# Machine-learning estimates (not simulated directly)

With ML-r2SCAN+rVV10, we obtain for the (011̄5) surface of Lu1 O2 Sn1 (R3̄m) a workfunction of 3.67 eV.